Neural-network predictions for possibly hypothetical materials (not calculations).

Formula  Space group  Method  Remark  Maximum zone-center phonon frequency (no LO-TO splitting) [1/cm]
AgTaTeO6  P-31c  ML-r2SCAN  without LO-TO splitting  723
SrRhSb₃  I4mm  ML-r2SCAN  without LO-TO splitting  198
Sr3Al14Cd7Si7Sb30  C2/c  ML-HSEsol  without LO-TO splitting  396
Na₂BiNbO₆  R3  ML-r2SCAN  without LO-TO splitting  740
PbLa₄SnS₈  I4̄  ML-r²SCAN+rVV10  without LO-TO splitting  289
Cd₃IrO₆  P2₁  ML-r2SCAN  without LO-TO splitting  718
NaAcGe₂Se₃S  P1̄  ML-r2SCAN  without LO-TO splitting  310
AgCo₇  P6₃/mcm  ML-r2SCAN  without LO-TO splitting  293
Rb₂BeSiS₄  Pmm2  ML-r2SCAN  without LO-TO splitting  644
In₅Sb₃S₃  Pmm2  ML-r²SCAN+rVV10  without LO-TO splitting  306
ZnInSbSe  R3m  ML-r²SCAN+rVV10  without LO-TO splitting  209
Dy₄O₅S  P3̄m1  ML-HSE06  without LO-TO splitting  567